Surrogate-model predictions for known or invented materials (not calculations)

According to ML-r2SCAN and r2SCAN+rVV10, ZnY2Se2S2 [P2/m] has a high-frequency dielectric constant of 5.95.
At the ML-r²SCAN level, Ca1 Na2 O6 Si2 [P4̄2₁m, No. 113] shows a r2SCAN electronic dielectric constant of 2.51.
According to ML-r2SCAN and HSE06, Ba1 Cu1 O6 Se2 [C2/c, No. 15] has a high-frequency dielectric constant of 3.16.
At the ML-r²SCAN level, Be2NI [Pnma] shows a high-frequency dielectric constant of 4.49.
According to ML-r2SCAN and r2SCAN+rVV10, Pr2O2(SeO3) [Aem2] has a high-frequency dielectric constant of 3.74.
At the ML-HSE level, Li17 O36 Rh1 Ta18 [P3̄m1, No. 164] shows a high-frequency dielectric constant of 6.36.
According to ML-r2SCAN and r2SCAN+rVV10, AlOCl [Pmmn] has a high-frequency dielectric constant of 2.90.
According to ML-r²SCAN, As6 Mg1 S9 Se2 Zn1 [Cmm2, No. 35] has a high-frequency dielectric constant of 8.3.
At the ML-r²SCAN level, Cu2 F5 Li1 [C2/c, No. 15] shows a high-frequency dielectric constant of 2.69.
At the ML-r²SCAN level, Hf3 O10 Sr4 [I4/mmm, No. 139] shows a high-frequency dielectric constant of 3.91.
At the ML-r2SCANh level, ZnAl2SiAs4 [P21/c] shows a high-frequency dielectric constant of 8.9.
At the ML-HSE level, Ca1 O8 Sr2 V2 [R3̄m, No. 166] shows a high-frequency dielectric constant of 3.50.